La3InO6 [Cm] was studied in ML-r2SCAN, where its estimated band gap equals 3.13 eV.

Within ML-r2SCAN+rVV10, tetragonal NaSr2SbSe [P4/nmm, #129] is found to have an estimated band gap of 0.93 eV.

Within ML-r2SCAN, hexagonal RbTaSe2 [P63/mmc, #194] is found to have an estimated band gap of 0.80 eV.

Within ML-r2SCAN, Ti8NbMo2 [C2/m] is found to have an estimated band gap of 0.00 eV.

Within ML-r2SCAN+U, Sr2HfCoPdCO9 [P21/m] is found to have an estimated band gap of 1.01 eV.

Within ML-r2SCAN, MnSn8Ge7F48 [Fmmm] is found to have an estimated band gap of 1.64 eV.

Within ML-PBEsol, orthorhombic Tb2Ga2AgAs [Cmm2, #35] (remark: 4f levels left out) is found to have an estimated band gap of 0.00 eV.

trigonal Cs4CaMgSn2Br12 [P312, #149] was studied in ML-r2SCAN+U, where its estimated band gap equals 3.02 eV.

SrCe2Ge2 [P4/mbm] was studied in ML-r2SCAN, where its estimated band gap equals 0.00 eV.

hexagonal YFe3Al2 [P6/mmm, #191] was studied in ML-r2SCAN, where its estimated band gap equals 0.00 eV.

Within ML-r2SCAN, NaNb2CO2 [P63/mmc] is found to have an estimated band gap of 0.00 eV.

Within ML-r2SCAN+rVV10, orthorhombic Fr7Sr2Cd2AgPo8 [I222, #23] is found to have an estimated band gap of 1.42 eV.

tetragonal HfTaNiB2 [P4/mbm, #127] was studied in ML-PBEsol, where its estimated band gap equals 0.00 eV.

orthorhombic Zn3Si5Ge5Pd2O25 [Pnma, #62] was studied in ML-r2SCAN+U, where its estimated band gap equals 2.23 eV.

trigonal Nb19Si10As2Se4 [P-3m1, #164] was studied in ML-r2SCAN, where its estimated band gap equals 0.00 eV.

trigonal Mg2HgP2 [P3m1, #156] was studied in ML-TASK, where its estimated band gap equals 1.25 eV.

MnVGa12Cu5Ge5 [P3m1] was studied in ML-r2SCAN, where its estimated band gap equals 0.00 eV.

trigonal InAlWO6 [P-31c, #163] was studied in ML-r2SCAN, where its estimated band gap equals 3.05 eV.

monoclinic Fr6Ba3In2GaSb7 [P21/m, #11] was studied in ML-r2SCAN+rVV10, where its estimated band gap equals 0.79 eV.

Within ML-r2SCAN, LiMg2GaTe4 [I-42m] is found to have an estimated band gap of 2.32 eV.

Within ML-r2SCAN, CsYF4 [Cmcm] is found to have an estimated band gap of 7.03 eV.

Within ML-r2SCAN, cubic RbYO2 [F-43m, #216] is found to have an estimated band gap of 3.70 eV.

rhombohedral Sr3In2O6 [R-3m, #166] was studied in ML-TASK, where its estimated band gap equals 3.03 eV.

monoclinic Si3B11 [Cm, #8] was studied in ML-r2SCAN, where its estimated band gap equals 1.28 eV.

orthorhombic La2Ir3Sn5 [Ibam, #72] was studied in ML-r2SCAN+rVV10, where its estimated band gap equals 0.00 eV.

LaTlPb2Cl2F6 [P-1] was studied in ML-r2SCAN+rVV10, where its estimated band gap equals 4.11 eV.

Within ML-r2SCAN, monoclinic Zr2(SbO4)2(SO4) [Cc, #9] is found to have an estimated band gap of 3.76 eV.

monoclinic NaSr8Mn15Sb16 [Cm, #8] was studied in ML-r2SCAN+rVV10, where its estimated band gap equals 0.13 eV.

orthorhombic Ta5O7 [Cmmm, #65] was studied in ML-r2SCAN, where its estimated band gap equals 0.00 eV.

tetragonal Mg4ZrPd5 [P4/mmm, #123] was studied in ML-r2SCAN, where its estimated band gap equals 0.00 eV.

monoclinic Tl5Zn14Cu4TcAu6 [C2/m, #12] was studied in ML-r2SCAN, where its estimated band gap equals 0.00 eV.

Within ML-r2SCAN, tetragonal Ca3Ag2Sn [P4/mmm, #123] is found to have an estimated band gap of 0.00 eV.